Compound & Functional & Remark & Static dielectric constant \\
\hline
amorphous Zr59Hf29Mo12 oxide & ML-DFT-r2SCAN & a learned potential made the glass & 21.3 \\